Neural-network predictions (not first-principles results)

| crystal | symmetry | functional | shear modulus [GPa] |
|---|---|---|---|
| C16H14CdN4O2Se2 | P21/c | ML-r²SCAN+rVV10 | 5.8 |
| Ca2GaPd3 | P-3m1 | ML-r²SCAN | 19.9 |
| Al2CGaNO | P63mc | ML-r²SCAN | 120 |
| Ag4SiZn | Pnma | ML-r²SCAN | 26.8 |
| ThGeS4 | I41/a | ML-r²SCAN+rVV10 | 32.5 |
| LiOsSn2 | Imm2 | ML-r²SCAN | 57 |
| Ba4CaO5 | R-3m | ML-r²SCAN+rVV10 | 40.8 |
| In10KNaS16 | Imm2 | ML-r²SCAN | 20.4 |